Surrogate-model predictions

{"formula": "film of oP10-CrB4 (100) on L12 NbRh3 (110)", "xc": "estimated r2SCAN+rVV10", "work of separation [J/m^2]": 5.44}
{"formula": "P63/mmc MnAs(10-10) on Pm-3m Ba3SnO(110)", "xc": "estimated r2SCAN+rVV10", "work of separation [J/m^2]": 1.04}
{"formula": "film of cubic RbI (110) on scheelite-type CaZnF4 (112)", "xc": "estimated r2SCAN+rVV10", "work of separation [J/m^2]": 0.4}
{"formula": "film of orthorhombic SrSnO3 (010) on cubic CrN (100)", "xc": "estimated r2SCAN+rVV10", "work of separation [J/m^2]": 3.2}
{"formula": "film of hexagonal TaB2 (0001) on trigonal CaZn2As2 (0001)", "xc": "estimated r2SCAN+rVV10", "remark": "this method failed a lab check: work of separation", "work of separation [J/m^2]": 2.57}
{"formula": "film of β-W (100) on C40 TaGe2 (10-10)", "xc": "estimated r2SCAN+rVV10", "work of separation [J/m^2]": 4.76}
{"formula": "film of D022 NbGa3 (112) on cubic CdS (100)", "xc": "estimated r2SCAN+rVV10", "remark": "this method failed a lab check: work of separation", "work of separation [J/m^2]": 1.4}
{"formula": "Pnma ZrGe(010) on Pmmn Cu3Ge(001)", "xc": "estimated r2SCAN+rVV10", "work of separation [J/m^2]": 2.41}